ML estimates for possibly hypothetical materials (not simulated directly)

orthorhombic Ca<sub>3</sub>Rh<sub>3</sub>Cu(010) slab (space group Cmcm, No. 63)
functional: an ML model of the study of adsorption in HSE06+D4 (starting from r2SCAN's structures)
N adsorption energy (HSE06+D4): -0.62 eV